Surrogate-model predictions

formula & method & remark & result \\
\hline
hexagonal hafnium(0001)/cubic Cu3Au(111) junction & ML-r2SCAN+rVV10 & - & work per unit area to separate the interface into two free surfaces 3.92 J/m² \\
hexagonal strontium(0001)/hexagonal molybdenum mononitride (10-11) junction & ML-r2SCAN+rVV10 & - & work per unit area to separate the interface into two free surfaces 2.31 J/m² \\
delafossite PtCoO2(0001)/cubic potassium zinc fluoride (100) junction & ML-r2SCAN+rVV10 & this method failed a lab check: work of separation & work per unit area to separate the interface into two free surfaces 1.91 J/m² \\
tetragonal Ta3B2(110)/tetragonal SrAu2O4(112) junction & ML-r2SCAN+rVV10 & this method failed a lab check: work of separation & work per unit area to separate the interface into two free surfaces 6.13 J/m² \\
orthorhombic dimolybdenum carbide (010)/hexagonal beryllium(0001) junction & ML-r2SCAN+rVV10 & - & work per unit area to separate the interface into two free surfaces 4.21 J/m² \\
L12 CuAu3(110)/bcc tantalum(100) junction & ML-r2SCAN+rVV10 & - & work per unit area to separate the interface into two free surfaces 4.53 J/m² \\
X1 oxyorthosilicate-structured lanthanum oxyorthosilicate (100)/titanium(0001) interface & ML-r2SCAN+rVV10 & this method failed a lab check: a work of adhesion's change between two substrates & reversible work per unit area to separate the interface into two free surfaces 1.79 J/m² \\
hexagonal cobalt(0001)/hexagonal cadmium sulfide (11-20) junction & ML-r2SCAN+rVV10 & this method failed a lab check: work of separation & work per unit area to separate the interface into two free surfaces 1.57 J/m² \\
cubic lithium bromide (110)/orthorhombic La2TiO5(001) junction & ML-r2SCAN+rVV10 & - & work per unit area to separate the interface into two free surfaces 0.94 J/m² \\
P6/mmm YCu5(10-10) on P42/mnm MnF2(101) & ML-r2SCAN+rVV10 & this method failed a lab check: work of separation & work per unit area to separate the interface into two free surfaces 1.8 J/m² \\
cubic LaNi2(100)/fcc aluminum(111) junction & ML-r2SCAN+rVV10 & - & work per unit area to separate the interface into two free surfaces 2.89 J/m² \\
tetragonal calcium molybdate (001)/cubic zinc sulfide (110) junction & ML-r2SCAN+rVV10 & - & work per unit area to separate the interface into two free surfaces 0.41 J/m² \\